Calculated results with some random noise added

1. wurtzite GaN (space group P63mc), substitutional B on the Ga site next to a single Li atom replacing Ga: approximate HSE06 binding energy in the neutral charge state 0.62 eV
2. zincite (ZnO), first-neighbour pair formed by Al on the Zn sublattice and a vacancy on the Zn sublattice: approximate HSE06 reaction energy gain for Al_Zn(+1) + v_Zn(-1) → Al_Zn–v_Zn(0) 0.33 eV
3. zinc-blende SiGe, H_i interstitial beside phosphorus in place of one silicon atom, an ordered alloy: approximate HSE06 (remark: P_Si(+1) can rearrange into a lower defect) binding energy of the neutral pair 2.03 eV
4. bulk 2H-WSe2, complex of nitrogen in place of one selenium atom and a vacancy on the selenium site: approximate HSE06 defect-pair binding energy for N_Se(0) + v_Se(0) → N_Se–v_Se(0) 0.76 eV
5. diamond cubic Si, Bi atom occupying a Si site next to a F_i interstitial: approximate HSE06 binding energy for Bi_Si(+1) + F_i(-1) → Bi_Si–F_i(0) 1.17 eV
6. monoclinic HfO2 (space group P21/c), calcium at a hafnium site next to calcium on the hafnium site: approximate HSE06 (remark: the host may rearrange around Ca_Hf–Ca_Hf(0); the host may rearrange around Ca_Hf(0)) neutral-state association energy 0.1 eV
7. wurtzite AlN (space group P63mc), complex of Hf on the Al site and a missing Al atom: approximate HSE06 (remark: v_Al can rearrange into a lower defect) complex binding energy, Hf_Al(+1) + v_Al(+1) → Hf_Al–v_Al(+2) -0.8 eV
8. α-quartz SiO2 (space group P3221), V_O defect adjacent to substitutional Zr on the Si site: approximate HSE06 binding energy in the neutral charge state -0.51 eV
9. zinc-blende GaP, substitutional Si on the Ga site in the first coordination shell of the O-on-P substitution: approximate HSE06 binding energy (positive if they attract) (O_P(+1) + Si_Ga(+1) → O_P–Si_Ga(+2)) -0.1 eV
10. rhombohedral LaAlO3 (space group R-3c), N on the O site next to a H atom at an interstitial site: approximate HSE06 (remark: the host may rearrange around N_O–H_i(+2)) binding energy (attraction positive) for N_O(+1) + H_i(+1) → N_O–H_i(+2) 0.82 eV
11. cubic CaF2, Y_Ca-V_F complex: approximate HSE06 pair binding energy (Y_Ca(+1) + v_F(-1) → Y_Ca–v_F(0)) 0.75 eV
12. bixbyite In2O3, complex of substitutional Ga on the In sublattice and a H interstitial: approximate HSE06 binding energy (positive if they attract) (Ga_In(0) + H_i(+1) → Ga_In–H_i(+1)) 0.77 eV
13. MgO (space group Fm-3m), F_O-V_O pair: approximate HSE06 binding energy (positive if they attract) (between neutral defects) 0.05 eV
14. A-La2O3, Zr in place of one La atom beside N replacing an O atom: approximate HSE06 pair binding energy for a Fermi level at the conduction band's bottom 0.27 eV
15. β-Ga2O3, Be on Ga's site next to Li on Ga's site: approximate HSE06 neutral complex dissociation energy 0.67 eV
16. monoclinic ZrO2, substitutional C on the O site directly beside the Ta-on-Zr substitution: approximate HSE06 Fermi-level-dependent binding energy at the conduction band's bottom 0.5 eV
17. bulk 2H-MoS2, selenium substituting for sulfur paired with a V_Mo vacancy: approximate HSE06 association energy for Se_S(0) + v_Mo(-1) → Se_S–v_Mo(-1) -0.21 eV
18. α-Al2O3, C_O-Cl_O complex: approximate HSE06 binding energy of the complex formed via C_O(0) + Cl_O(+1) → C_O–Cl_O(+1) 0.54 eV
19. 4H-SiC, B occupying one C site in the first coordination shell of Ga substituting for Si: approximate HSE06 binding energy in the neutral charge state 1.09 eV
20. α-SnO (space group P4/nmm), nearest-neighbor pair of an O vacancy and Y in place of one Sn atom: approximate HSE06 (remark: Y_Sn–v_O(+1) has rearranged away from the named sites) binding energy with pair and constituents neutral 0.02 eV
21. anatase (TiO2), complex of substitutional Nb on the Ti sublattice and a vacancy on the O site: approximate HSE06 binding energy (positive if they attract) (Nb_Ti(+1) + v_O(+2) → Nb_Ti–v_O(+3)) -0.44 eV
22. β-Si3N4, nearest-neighbor pair of an extra, interstitial hydrogen atom and oxygen at a nitrogen site: approximate HSE06 (remark: the host may rearrange around O_N–H_i(-4); some electrons of O_N–H_i(-4) may be the host's own; O_N–H_i(-4) may not be converged; the host may rearrange around O_N(-3); some electrons of O_N(-3) may be the host's own) binding energy of the -4 complex -0.73 eV
23. rutile SnO2 (space group P42/mnm), F on the O sublattice with Ga occupying one Sn site as its nearest neighbour: approximate HSE06 neutral-state association energy 2.6 eV
24. HfZrO4 (space group Pc), vacant Hf site immediately neighbouring one W atom in place of a host Hf atom, an ordered alloy: approximate HSE06 (remark: some electrons of W_Hf–v_Hf(-7) may be the host's own; W_Hf–v_Hf(-7) may not be converged; W_Hf–v_Hf can rearrange into a lower defect; some electrons of W_Hf(-3) may be the host's own; v_Hf can rearrange into a lower defect; a level of W_Hf–v_Hf may be missing) binding energy of the pair in charge state -7 -1.36 eV
25. zinc-blende GaAs, Zn_Ga substitution paired with an extra, interstitial H atom: approximate HSE06 binding energy in the neutral charge state 2.29 eV
26. bixbyite Y2O3, one F atom in place of a host O atom paired with the Zr-on-Y substitution at nearest-neighbour distance: approximate HSE06 energy gain upon F_O(+1) + Zr_Y(+1) → F_O–Zr_Y(+2) -0.53 eV
27. zinc-blende GaSb (space group F-43m), Si on Sb's site next to Te on Sb's site: approximate HSE06 pair binding energy (Si_Sb(-1) + Te_Sb(+1) → Si_Sb–Te_Sb(0)) 0.04 eV
28. crystalline InGaZnO4, with Ga and Zn ordered in rows, nearest-neighbor pair of the gallium vacancy and nitrogen replacing an oxygen atom: approximate HSE06 (remark: the host may rearrange around N_O–v_Ga(0); the host may rearrange around v_Ga(0); v_Ga can rearrange into a lower defect) neutral binding energy 3.4 eV
29. zinc-blende ZnS (space group F-43m), Al_Zn-V_S pair: approximate HSE06 binding energy of the complex formed via Al_Zn(+1) + v_S(+2) → Al_Zn–v_S(+3) -1.74 eV
30. diamond-cubic Ge (space group Fd-3m), C_Ge substitutional defect in the first coordination shell of C substituting for Ge: approximate HSE06 Fermi-level-dependent binding energy at mid-gap -0.88 eV